% TlRe2As2: ML-estimated electrical resistivity = 130 μΩ cm